Surrogate-model predictions

## SnO₂(110) (P4₂/mnm) covered by Ge₂Sb₂Te₅(0001) (P3̄m1)
ML-estimated r2SCAN+rVV10 results
work of separation (WoS): 0.42 J m⁻²

## MgBr₂(0001) (P3̄m1) covered by ZrTe(112̄0) (P6̄m2)
ML-estimated r2SCAN+rVV10 results
remark: this method failed a lab check: work of separation
work of separation (WoS): 0.24 J m⁻²